Surrogate-model predictions

| Crystal | Space group | System | Functional | Result |
|---|---|---|---|---|
| cubic Sc2O3 | - | vacancy-Cr pair (V_Sc–Cr_i) | estimated HSE | E_b for V_Sc′′′ + Cr_i•• -> (V_Sc-Cr_i)′ (isolated defects minus complex) 3.56 eV |
| 3C-SiC | F-43m | Fe on C's site next to interstitial Cu | surrogate HSE | E_b for neutral defects (isolated defects minus complex) 0.73 eV |
| c-Si | - | Pt-Ni pair (Pt_Si–Ni_i) | ML-predicted HSE | E_b for Fermi level in the middle of the gap (isolated defects minus complex) 0.53 eV |
| Ga1 In1 O4 Zn1 | P2/m | K-vacancy pair (K_Ga–V_Ga), alloy with ordered site occupancy | estimated HSE | E_b for neutral defects (isolated defects minus complex) 2.49 eV |
| HfO2 | Pca21 | N on O's site next to a vacancy of O | ML-predicted HSE | E_b for N_O′ + V_O′′ -> (N_O-V_O)′′′ (isolated defects minus complex) -0.12 eV |
| Hf1 O4 Zr1 | Pc | Li-vacancy pair (Li_Zr–V_Zr), alloy with ordered site occupancy | ML-estimated HSE | E_b for Li_Zr′′′ + V_Zr′′′′ -> (Li_Zr-V_Zr)′′′′′′′ (isolated defects minus complex) -1.24 eV |
| θ-Al2O3 | - | Hf-Sr pair (Hf_Al–Sr_Al) | estimated HSE | E_b for Hf_Al• + Sr_Al′ -> (Hf_Al-Sr_Al)× (isolated defects minus complex) 0.67 eV |
| monoclinic ZrO2 | P21/c | Y on Zr's site next to a vacancy of Zr | ML-HSE | E_b for Y_Zr′ + V_Zr′′′′ -> (Y_Zr-V_Zr)′′′′′ (isolated defects minus complex) -0.5 eV |
| wurtzite GaN | P63mc | Ta on Ga's site next to interstitial vanadium (V, which isn't a vacancy) | surrogate HSE | E_b for Ta_Ga•• + vanadium_i••• -> (Ta_Ga-vanadium_i)••••• (isolated defects minus complex) -2.19 eV |
| β-Ga2O3 | C2/m | Fe-Mo pair (Fe_Ga–Mo_Ga) | ML-predicted HSE | E_b for Fe_Ga′ + Mo_Ga× -> (Fe_Ga-Mo_Ga)′ (isolated defects minus complex) 0.05 eV |
| 2H-MoS2 | P63/mmc | In on Mo's site next to Mg on Mo's site | ML-HSE | E_b for In_Mo′ + Mg_Mo′ -> (In_Mo-Mg_Mo)′′ (isolated defects minus complex) 0.44 eV |
| alpha-quartz SiO2 | P3221 | Al-K pair (Al_Si–K_Si) | ML-estimated HSE | E_b for neutral defects (isolated defects minus complex) 2.23 eV |
| 2H-WSe2 | - | C-H pair (C_Se–H_i) | surrogate HSE | E_b for Fermi level in the middle of the gap (isolated defects minus complex) 2.46 eV |
| quartz-type GeO2 | - | C-S pair (C_O–S_O) | ML-predicted HSE | E_b for C_O•• + S_O•• -> (C_O-S_O)•••• (isolated defects minus complex) 0.09 eV |
| CuAu-type InGaAs2 | - | Si-Y pair (Si_As–Y_In), alloy with ordered site occupancy | surrogate HSE | E_b for Si_As′ + Y_In× -> (Si_As-Y_In)′ (isolated defects minus complex) -0.11 eV |
| zinc-blende GaAs | F-43m | Ge on Ga's site next to interstitial Na | estimated HSE | E_b for Fermi level in the middle of the gap (isolated defects minus complex) -0.35 eV |
| alpha-SnO | - | K-Mo pair (K_Sn–Mo_Sn) | ML-HSE | E_b for neutral defects (isolated defects minus complex) 0.82 eV |
| anatase (TiO2) | - | Ge-vacancy pair (Ge_Ti–V_O) | estimated HSE | E_b for Fermi level at the host's own trapped hole's level (isolated defects minus complex) 0.21 eV |
| 2H-WS2 | P63/mmc | Cl on S's site next to Zn on W's site | ML-predicted HSE | E_b for Cl_S• + Zn_W′ -> (Cl_S-Zn_W)× (isolated defects minus complex) 1.34 eV |
| wurtzite ZnO | P63mc | C-F pair (C_O–F_i) | ML-HSE | E_b for C_O•• + F_i′ -> (C_O-F_i)• (isolated defects minus complex) 2.44 eV |
| zinc-blende GaP | F-43m | C-Cu pair (C_Ga–Cu_Ga) | estimated HSE | E_b for C_Ga• + Cu_Ga× -> (C_Ga-Cu_Ga)• (isolated defects minus complex) 0.49 eV |
| MgO | Fm-3m | interstitial K next to interstitial Mn | ML-HSE | E_b for K_i• + Mn_i• -> (K_i-Mn_i)•• (isolated defects minus complex) -0.2 eV |
| zinc-blende ZnSe | F-43m | Sb on Zn's site next to W on Zn's site | ML-estimated HSE | E_b for Sb_Zn• + W_Zn× -> (Sb_Zn-W_Zn)• (isolated defects minus complex) 0.24 eV |
| alpha-CaF2 | - | Ga-Re pair (Ga_Ca–Re_Ca) | estimated HSE | E_b for Ga_Ca• + Re_Ca••• -> (Ga_Ca-Re_Ca)•••• (isolated defects minus complex) -0.67 eV |
| zinc-blende GaSb | F-43m | Cu-vacancy pair (Cu_Ga–V_Ga) | surrogate HSE | E_b for Cu_Ga× + V_Ga′ + h⁺ -> (Cu_Ga-V_Ga)× (isolated defects minus complex) 0.53 eV |
| beta-Si3N4 | - | Fe-O pair (Fe_Si–O_N) | ML-HSE | E_b for Fe_Si′′ + O_N• -> (Fe_Si-O_N)′ (isolated defects minus complex) 2.6 eV |
| ZB InP | - | As-Ga pair (As_In–Ga_P) | estimated HSE | E_b for As_In• + Ga_P′ -> (As_In-Ga_P)× (isolated defects minus complex) 1.79 eV |
| antiferrodistortive SrTiO3 | - | Sc-Te pair (Sc_Ti–Te_O) | ML-HSE | E_b for Sc_Ti′ + Te_O•••• -> (Sc_Ti-Te_O)••• (isolated defects minus complex) 0.36 eV |
| h-BN | P63/mmc | C on N's site next to Li on B's site | estimated HSE | E_b for neutral defects (isolated defects minus complex) 1.37 eV |
| diamond (C) | - | S-Co pair (S_C–Co_i) | surrogate HSE | E_b for S_C× + Co_i× -> (S_C-Co_i)× (isolated defects minus complex) 2.08 eV |
| 2H-AlN | - | La-Y pair (La_Al–Y_Al) | ML-predicted HSE | E_b for La_Al× + Y_Al× -> (La_Al-Y_Al)× (isolated defects minus complex) -0.04 eV |
| sinoite (Si2N2O) | - | Be-vacancy pair (Be_Si–V_Si) | ML-predicted HSE | E_b for neutral defects (isolated defects minus complex) 2.28 eV |